Task: estimate the ML-r2SCAN+rVV10 result for tetragonal Y6IrSb2 (P4mm).
Answer: plasma frequency 1.96 eV

Task: estimate the ML-DFT-r2SCAN result for Sc8Mn2Zn3Pd (R-3m).
Answer: plasma frequency 2.05 eV

Q: What does ML-DFT-r2SCAN give for monoclinic TiVGe4 (C2/m)?
A: The plasma frequency is 4.46 eV.

Task: estimate the ML-DFT-r2SCAN result for orthorhombic Sr3La6Y3CoSb2 (Pmmm).
Answer: plasma frequency 1.96 eV